# Values estimated by a neural network for materials that may not exist (not calculations)

ML-r2SCAN+rVV10 with HSE06 band edges run on cubic SrF2(110)/tetragonal Ca2ZnN2(001) heterojunction, fit 2 finished: valence band offset ΔE_v (positive if lower in Ca2ZnN2) = -6.36 eV
ML-r2SCAN+rVV10 with HSE06 band edges run on Cmc21 Si2N2O(110) on R-3c Cr2O3(01-12) finished: valence band offset ΔE_v (positive if lower in Cr2O3) = -0.06 eV
ML-r2SCAN+rVV10 with HSE06 band edges run on trigonal CaCd2Sb2(0001)/SiC(110) (F-43m) heterojunction finished: valence band offset ΔE_v (positive if lower in SiC) = 1.44 eV
ML-r2SCAN+rVV10 with HSE06 band edges run on Fm-3m KF(100) on Ia-3 Sc2O3(100) finished: valence band offset ΔE_v (positive if lower in Sc2O3) = -2.61 eV